Machine-learning estimates, not calculations

Calculations on the lutetium-phosphorus pair (LuHf–PO) in HfO2 (Pca2_1) with estimated HSE06 yield a binding energy E_b for Lu(Hf)^{-} + P(O)^{5+} → (Lu(Hf)-P(O))^{4+} (> 0 is attractive) of 1.17 eV.